Estimated by a model fitted to DFT

* quartz-type germanium oxide, phosphorus incorporated on the oxygen sublattice neighboring zirconium incorporated on the germanium sublattice: estimated HSE pairing energy (isolated defects minus complex) for neutral pair from neutral constituents 0.08 eV
* cadmium telluride, gallium incorporated on the cadmium sublattice neighboring a fluorine interstitial: ML-estimated HSE pairing energy (isolated defects minus complex) for (Ga<sub>Cd</sub>-F<sub>i</sub>)<sup>0</sup> from Ga<sub>Cd</sub><sup>+</sup> + F<sub>i</sub><sup>-</sup> 0.46 eV
* molybdenite (molybdenum(IV) sulfide) [P6<sub>3</sub>/mmc, no. 194], phosphorus incorporated on the sulfur sublattice neighboring yttrium incorporated on the molybdenum sublattice: ML-HSE pairing energy (isolated defects minus complex) for (P<sub>S</sub>-Y<sub>Mo</sub>)<sup>0</sup> from P<sub>S</sub><sup>-</sup> + Y<sub>Mo</sub><sup>-</sup> + 2 h⁺ 0.44 eV
* bixbyite In2O3 [Ia-3], F on O's site next to Nb on In's site: surrogate HSE pairing energy (isolated defects minus complex) for neutral pair from neutral constituents -0.78 eV
* alpha-Al2O3 [R-3c], Fe on Al's site next to Zr on Al's site: surrogate HSE pairing energy (isolated defects minus complex) for (Fe<sub>Al</sub>-Zr<sub>Al</sub>)<sup>2-</sup> from Fe<sub>Al</sub><sup>-</sup> + Zr<sub>Al</sub><sup>-</sup> 0.97 eV
* gallium(III) phosphide, barium incorporated on the gallium sublattice neighboring a gallium vacancy: ML-predicted HSE pairing energy (isolated defects minus complex) for (Ba<sub>Ga</sub>-V<sub>Ga</sub>)<sup>-</sup> from Ba<sub>Ga</sub><sup>-</sup> + V<sub>Ga</sub><sup>0</sup> 1.56 eV
* magnesia, zirconium incorporated on the magnesium sublattice neighboring a magnesium vacancy: ML-HSE pairing energy (isolated defects minus complex) for Fermi level at the conduction band minimum 0.35 eV
* diamond cubic Si [Fd-3m], Cl on Si's site next to Te on Si's site: ML-HSE pairing energy (isolated defects minus complex) for neutral pair from neutral constituents 2.21 eV